compound & space group & case & method & remark & result \\
\hline
Zr$_8$Al$_{15}$B$_3$TeSe$_7$O$_{23}$ (21$\bar{3}$1) & R3 & from the bulk band edges & ML-DFT-r2SCAN & - & ionization potential 4.87 eV \\
MoAl$_5$/CdS(0001) metal-semiconductor junction & - & - & ML-DFT-r2SCAN & - & interface energy 0.40 J/m² \\
KF(100) covered by InTe(111) & - & - & ML-r2SCAN+rVV10 with HSE06 band edges & this method failed a lab check & electron barrier 3.52 eV \\
YSr$_{13}$ & Fm$\bar{3}$c & - & ML-DFT-r2SCAN & - & plasma frequency 1.92 eV \\